Estimates for ideal, clean interfaces

monoclinic Cu2SiS3(010)/cubic C(110)
functional: estimated r2SCAN+rVV10
work of interfacial separation: 1.57 J/m^2

hexagonal TaGe2(0001)/orthorhombic Cu3Al(001)
functional: estimated r2SCAN+rVV10
work of interfacial separation: 3.1 J/m^2